Rough figures, taken from calculations and perturbed at random

| formula | system | functional | energy of the +2/+1 transition above the valence band top [eV] |
|---|---|---|---|
| corundum (Al2O3) | chlorine in place of one oxygen atom next to a Zn_Al substitution | approximate HSE06 | 1.02 |